# Estimates from a network trained on simulations for materials that may not exist

Calculations on the rubidium lithium actinium fluoride Rb₂LiAcF₆ (Fm3̄m) with ML-r2SCAN shifted to the HSE06 gap yield a predicted onset–gap separation (E_onset − E_gap) of 0.193 eV.
With ML-r2SCAN shifted to the HSE06 gap, we obtain for ZnGa2TiO6 (Imm2) a predicted onset–gap separation (E_onset − E_gap) of 0.308 eV.
With ML-r2SCAN shifted to the HSE06 gap, we obtain for the barium strontium bismuth nitride Ba₃Sr₃Bi₆N₁₀ (P1̄) a predicted onset–gap separation (E_onset − E_gap) of 0.176 eV.
Calculations on Nb2O2(SeO4)3 (Pna21) with ML-r2SCAN shifted to the HSE06 gap yield a predicted onset–gap separation (E_onset − E_gap) of 0.112 eV.
With ML-r2SCAN+rVV10 shifted to the HSE06 gap, we obtain for AgCuGaAlS4 (I-4) a predicted onset–gap separation (E_onset − E_gap) of 0.093 eV.
With ML-r2SCAN+rVV10 shifted to the HSE06 gap, we obtain for OH3Cl3Hg (Pnma) a predicted onset–gap separation (E_onset − E_gap) of 0.215 eV.
Calculations on FrNaZnCuCl5 (F-43m) with ML-r2SCAN shifted to the HSE06 gap yield a predicted onset–gap separation (E_onset − E_gap) of 0.528 eV.
Calculations on the ytterbium erbium fluoride YbErF₆ (P1̄) with ML-r2SCAN shifted to the HSE06 gap (remark: 4f levels left out) yield a predicted onset–gap separation (E_onset − E_gap) of 0.128 eV.
With ML-r2SCAN shifted to the HSE06 gap, we obtain for hexagonal neodymium phosphate (remark: 4f levels left out) a predicted onset–gap separation (E_onset − E_gap) of 0.442 eV.
With ML-r2SCAN shifted to the HSE06 gap, we obtain for the barium strontium hafnium oxide Ba₂SrHf₂O₇ (I4/mmm) a predicted onset–gap separation (E_onset − E_gap) of 0.357 eV.
Calculations on the lithium bismuth zinc oxide LiBiZnO₄ (Imma) with ML-r2SCAN shifted to the HSE06 gap yield a predicted onset–gap separation (E_onset − E_gap) of 0.653 eV.
With ML-r2SCAN+rVV10 shifted to the HSE06 gap, we obtain for Li2Sc2PuS6 (C2/m) a predicted onset–gap separation (E_onset − E_gap) of 0.230 eV.
Calculations on Cu₂GeI₈ (Pba2) with ML-r2SCAN+rVV10 shifted to the HSE06 gap yield a predicted onset–gap separation (E_onset − E_gap) of 0.090 eV.
With ML-r2SCAN shifted to the HSE06 gap, we obtain for Mo₄Be₂Sr₂Ba₅O₂₁ (R3̄m) a predicted onset–gap separation (E_onset − E_gap) of 0.211 eV.
With ML-r2SCAN+rVV10 shifted to the HSE06 gap, we obtain for C₁₆H₁₂Cl₃NO₃ (P1̄) a predicted onset–gap separation (E_onset − E_gap) of 0.047 eV.
Calculations on Ga2Te5 (Cmc21) with ML-r2SCAN+rVV10 shifted to the HSE06 gap yield a predicted onset–gap separation (E_onset − E_gap) of 0.195 eV.
With ML-r2SCAN shifted to the HSE06 gap+SOC, we obtain for the lithium lead fluoride LiPbF₃ (R3c) a predicted onset–gap separation (E_onset − E_gap) of 0.081 eV.
With ML-r2SCAN+rVV10 shifted to the HSE06 gap, we obtain for Ta₂Rb₃NCl₁₀ (I4/mmm) a predicted onset–gap separation (E_onset − E_gap) of 0.224 eV.
Calculations on Ba₂TiO₉As₂ (P1) with ML-r2SCAN+U shifted to the HSE06 gap yield a predicted onset–gap separation (E_onset − E_gap) of 0.108 eV.
Calculations on the thallium beryllium tin telluride Tl₂BeSnTe₄ (I4̄) with ML-r2SCAN shifted to the HSE06 gap+SOC yield a predicted onset–gap separation (E_onset − E_gap) of 0.341 eV.
With ML-r2SCAN+rVV10 shifted to the HSE06 gap, we obtain for ordered ScTe₂.₅Se₆.₅ (P1̄) a predicted onset–gap separation (E_onset − E_gap) of 0.181 eV.
With ML-r2SCAN+rVV10 shifted to the HSE06 gap, we obtain for AsPCl₂O₄F₁₂ (P2/c) a predicted onset–gap separation (E_onset − E_gap) of 0.032 eV.
Calculations on Ca2IClF2 (P4mm) with ML-r2SCAN shifted to the HSE06 gap+SOC yield a predicted onset–gap separation (E_onset − E_gap) of 0.274 eV.
With ML-r2SCAN+rVV10 shifted to the HSE06 gap, we obtain for C36H28CuN2Se2 (P-1) a predicted onset–gap separation (E_onset − E_gap) of 0.245 eV.